Estimates, from a fitted model

# ML-estimated band-gap energy [eV]
K2Cd3Ge2O8 = 3.3
ScAgS2 = 2.1
monoclinic Cs2ZnSnS4 (Pc, #7) = 3.1
In0.4Ga0.9As0.1P0.6 = 1.0
Tb4GaSbSe9 = 1.5
K2Sr(TeO4)2 = 3.3
trigonal Cu2Sn(PS3)2 (P-3, #147) = 2.0
CuHgS2 = 0.9
monoclinic Cd4SmB3O10 (Cm, #8) = 3.7
Ca2ZrSnO6 = 4.4
HgZnS2 = 1.7
K3Ga3Sn7S20 = 2.6
NaFe0.56Sn1.44O4 = 2.2
EuScCuSe3 = 1.4
Sr3TiIn6S14 = 2.3
CrSeBr = 1.3